Estimates for ideal, clean interfaces

Formula	Theory	Work of separation [J m⁻²]
trigonal BaSb₂O₆(101̄2) with a tetragonal HfO₂(100) overlayer	surrogate r2SCAN+rVV10	2.06